Q: What does ML-r²SCAN give for titanium lanthanum silicon oxide glass (La/(Ti+La+Si) = 0.33, Si/(Ti+La+Si) = 0.09) (remark: a learned potential made the glass)?
A: The formation energy is -3.19 eV/atom.

Task: estimate the ML-r2SCAN+D3 result for amorphous As32Ga5Se63 (remark: a learned potential made the glass).
Answer: formation energy -0.08 eV/atom